Machine-learning estimates, not calculations

| Crystal | Functional | Remark | W_sep [J/m²] |
|---|---|---|---|
| YbHg (111) (Pm-3m)/GeO2 (101) (P4_2/mnm) stack | ML-predicted r²SCAN+rVV10 | this method failed a lab check: work of separation | 2.56 |
| Nd (0001) (P6_3/mmc)/IrSi (101) (Pnma) stack | ML-predicted r²SCAN+rVV10 | - | 3.37 |
| Pnnm Pd2B(101) on Pnma Sr2Ge(001) | ML-predicted r²SCAN+rVV10 | this method failed a lab check: work of separation | 2.03 |
| Ta2GaC (0001) (P6_3/mmc)/YPtSb (110) (F-43m) stack | ML-predicted r²SCAN+rVV10 | this method failed a lab check: work of separation | 3.14 |
| Os (0001) bonded to ThO2 (110) (fluorite structure) | ML-predicted r²SCAN+rVV10 | this method failed a lab check: a work of adhesion's change between two substrates | 1.11 |
| Bi (01-15) (R-3m)/W2C (010) (Pbcn) stack | ML-predicted r²SCAN+rVV10 | - | 2.49 |
| C2/c NdB3O6(10-1) on P42/nmc HfO2(001) | ML-predicted r²SCAN+rVV10 | - | 1.4 |
| Cmcm ZrSi(010) on Pca21 ZrO2(100) | ML-predicted r²SCAN+rVV10 | this method failed a lab check: work of separation | 1.65 |
| F-43m HfPdSn(110) on F-43m TmNiSb(110) | ML-predicted r²SCAN+rVV10 | - | 3.58 |
| HoTl (110) (Pm-3m)/WC (11-20) (P-6m2) stack | ML-predicted r²SCAN+rVV10 | - | 3.57 |
| Rb2SnCl6 (111) (Fm-3m)/CdS (10-10) (P6_3mc) stack | ML-predicted r²SCAN+rVV10 | - | 0.26 |
| F-43m NiMnSb(100) on P21/c SrBiO3(10-1) | ML-predicted r²SCAN+rVV10 | this method failed a lab check: work of separation | 3.14 |
| Tm (0001) (P6_3/mmc)/TiSi2 (010) (Cmcm) stack | ML-predicted r²SCAN+rVV10 | - | 3.72 |
| Co2MnSi (111) (Fm-3m)/BaI2 (001) (Pnma) stack | ML-predicted r²SCAN+rVV10 | this method failed a lab check: work of separation | 0.86 |
| SrIn2P2 (10-10) (P6_3/mmc)/SrF2 (110) (Fm-3m) stack | ML-predicted r²SCAN+rVV10 | - | 0.41 |
| P4/mmm CuAu(001) on Fd-3m Bi2Ir2O7(100) | ML-predicted r²SCAN+rVV10 | - | 1.98 |